* Cd3Ag6Sn3Te6Se2S4 (C2), P on S's site: ML-r²SCAN+rVV10, against HSE06's band edges defect's deepest level, from the nearer band edge 0.287 eV
* La$_3$Cu$_9$Si$_2$Ni$_{12}$ (Immm, No. 71): ML-r2SCAN lowest plasmon 12.6 eV